Surrogate-model predictions

ML-HSE predicts that vanadium in an interstitial position complexed with an Al dopant on a Si site in β-silicon nitride (remark: shallow levels aren't counted) has a transition level above valence band (-1/-2) of 5.46 eV. ML-estimated HSE06 predicts that As on O's site next to Na on Ga's site in beta-Ga2O3 (remark: shallow levels aren't counted) has a ε(-2/-3) above the valence band maximum of 3.7 eV. ML-predicted HSE06 predicts that La on W's site next to Se on S's site in tungstenite (WS2) (P63/mmc) has a binding energy (positive if they attract) (La_W(-1) + Se_S(0) → La_W–Se_S(-1)) of -0.05 eV. ML-predicted HSE06 predicts that scandium in place of one copper atom next to silicon in place of one oxygen atom in cuprite (Cu2O) (remark: shallow levels aren't counted) has a +1/0 level, VBM-referenced of 1.62 eV. surrogate r2SCAN predicts that the -1 state of Au interstitial in wurtzite ZnO has a long-range migration barrier of 0.9 eV. ML-predicted HSE06 gives Mg at a La site next to a K_i interstitial in rhombohedral LaAlO3 a complex binding energy for total charge +2 of 0.62 eV. ML-estimated HSE06 gives migration of interstitial Ru in WSe2 (P63/mmc) (bulk 2H, charge 0) a migration barrier of 1.43 eV. estimated HSE06 gives a complex of a sodium interstitial and an oxygen interstitial in monoclinic ZrO2 (P21/c) a binding energy (positive if they attract) (Na_i(+1) + O_i(+1) → Na_i–O_i(+2)) of -0.01 eV. ML-estimated HSE06 gives the As-on-Ge substitution as a nearest neighbour of an extra C atom between lattice sites in germanium a binding energy (positive if they attract) (between neutral defects) of 0.71 eV. ML-predicted HSE06 gives the nearest-neighbour pair of a single Ca atom replacing Al and Li at an interstitial site in α-Al2O3 (R-3c) a Fermi-level-dependent binding energy at mid-gap of 0.6 eV. ML-r2SCAN predicts that the interstitial Pt atom in the +1 charge state in GaSb (zinc-blende) has a kinetic barrier to long-range diffusion of 0.47 eV. surrogate HSE06 gives P on the N sublattice adjacent to the S-on-O substitution in orthorhombic Si2N2O a pair binding energy at total charge +2 of 0.61 eV. ML-HSE06 predicts that C on the Hf sublattice and Si on the Hf sublattice on neighbouring sites in m-HfO2 (remark: shallow levels aren't counted) has a E_C − ε(+1/0) of 4.73 eV. estimated r2SCAN gives N-site Cl with an adjacent N vacancy in charge state +3 in AlN (wurtzite) a migration barrier of 4.65 eV. ML-predicted HSE06 gives N on F's site next to interstitial Mn in fluorite CaF2 a binding energy of the 0 complex of 2.8 eV. estimated HSE06 predicts that Cu on Ti's site next to interstitial N in rutile (TiO2) has a binding energy of the complex formed via Cu_Ti(-3) + N_i(-1) → Cu_Ti–N_i(-4) of 0.09 eV. ML-predicted HSE06 predicts that In on the Mo sublattice paired with one F atom in place of a host S atom at nearest-neighbour distance in bulk 2H-MoS2 has a binding energy associated with F_S(0) + In_Mo(-2) → F_S–In_Mo(-2) of 0.92 eV. ML-predicted HSE06 gives interstitial Si next to interstitial Si in c-Si a binding energy (positive if they attract) (Si_i(0) + Si_i(0) → Si_i–Si_i(0)) of 3.64 eV. ML-estimated HSE06 gives a single F interstitial in the first coordination shell of an interstitial Na atom in bixbyite Sc2O3 (remark: shallow levels aren't counted) a +1/0 charge-state transition energy above the VBM of 1.02 eV. ML-HSE06 predicts that a complex of Be on the In site and substitutional I on the P sublattice in zinc-blende InP has a binding energy for all-neutral constituents of 2.13 eV. surrogate HSE06 gives C on Si's site next to interstitial Fe in 4H-SiC (P63mc) a Fermi-level-dependent binding energy at mid-gap of 1.18 eV. estimated HSE06 gives a Zr atom occupying a Ga site beside a Ca_Ga substitution in wurtzite GaN a neutral binding energy of 3.27 eV. ML-estimated HSE06 gives a complex of a Zn atom occupying an In site and a Na interstitial in bixbyite In2O3 a stabilization energy of the pair in Zn_In(0) + Na_i(+1) → Zn_In–Na_i(+1) of 0.39 eV. ML-HSE06 gives Ga occupying one Mg site in the first coordination shell of the Ni_i defect in rock-salt MgO a pair binding energy for a Fermi level at the conduction band's bottom of 0.74 eV.